These calculated values have been blurred a little, so none is exact

cubic carbon in No. 227, B–vacancy pair (V(C)–B(C)) / approximate HSE (remark: B_C–v_C(-3) may not be converged) / binding energy (positive if they attract) (B_C(-1) + v_C(-2) → B_C–v_C(-3)): -0.59 eV